# A fitted model's guesses for known or invented materials (not calculations)

ML-r2SCAN+rVV10 run on Mg(0001) in contact with Hf-terminated HfB2(0001) (aluminium diboride type) (remark: this method failed a lab check) finished: reversible work per unit area to separate the interface into two free surfaces = 2.7 J/m2
ML-r2SCAN+rVV10 run on Sb(0001) in contact with Pt-terminated PtCoO2(0001) (delafossite type) (remark: this method failed a lab check) finished: reversible work per unit area to separate the interface into two free surfaces = 3.1 J/m2